Estimates for ideal, clean interfaces

We ran surrogate r2SCAN+rVV10 on a NiAl(110)/MgWO₄(010) (wolframite structure) stack (remark: this method failed a lab check: a work of adhesion's change between two substrates) and found that its work of separation is 0.7 J/m².
When orthorhombic CaAg(010) on a bcc Ta(110) substrate is calculated with surrogate r2SCAN+rVV10, the work of separation is 2.1 J/m².
We ran surrogate r2SCAN+rVV10 on tetragonal TiAl₃(101) on a B₂₇-TiB(101) substrate and found that its work of separation is 4 J/m².
When I4/mmm Pt2Si(101) on R-3m CsICl2(10-11) is calculated with surrogate r2SCAN+rVV10 (remark: this method failed a lab check: work of separation), the work of separation is 1.2 J/m².
We ran surrogate r2SCAN+rVV10 on tetragonal TaAs(101) on a tetragonal MnPd(110) substrate and found that its work of separation is 3.2 J/m².
We ran surrogate r2SCAN+rVV10 on cubic LaPd₃(100) on a cubic La(100) substrate and found that its work of separation is 3.4 J/m².
We ran surrogate r2SCAN+rVV10 on tetragonal TaP(103) on a hexagonal HfB₂(101̄1) substrate and found that its work of separation is 2.8 J/m².
We ran surrogate r2SCAN+rVV10 on orthorhombic PtSi(101) on a fcc Au(110) substrate and found that its work of separation is 2.7 J/m².
We ran surrogate r2SCAN+rVV10 on orthorhombic Pd₂B(010) on a hexagonal V₂AlC(0001) substrate and found that its work of separation is 4.1 J/m².
We ran surrogate r2SCAN+rVV10 on cubic KBr(110) on a cubic GaN(110) substrate and found that its work of separation is 0.7 J/m².
We ran surrogate r2SCAN+rVV10 on orthorhombic SrNbO₃(010) on a tetragonal TaAs(001) substrate and found that its work of separation is 3.3 J/m².
We ran surrogate r2SCAN+rVV10 on pyrochlore Bi₂Ir₂O₇(100) on a monoclinic BiVO₄(010) substrate (remark: this method failed a lab check: work of separation) and found that its work of separation is 1 J/m².
When P42/mnm CoGa3(001) on F-43m TbNiSb(110) is calculated with surrogate r2SCAN+rVV10 (remark: this method failed a lab check: work of separation), the work of separation is 2.3 J/m².
When Pm-3m HfIr3(100) on P42/mnm TaO2(100) is calculated with surrogate r2SCAN+rVV10, the work of separation is 2.9 J/m².
When cubic TiW(100) [bcc (100)] on a hexagonal LiPd(0001) substrate is calculated with surrogate r2SCAN+rVV10, the work of separation is 3.9 J/m².
When hexagonal Hf₅Ge₃(0001) on an orthorhombic ZrPtGe(001) substrate is calculated with surrogate r2SCAN+rVV10, the work of separation is 3.9 J/m².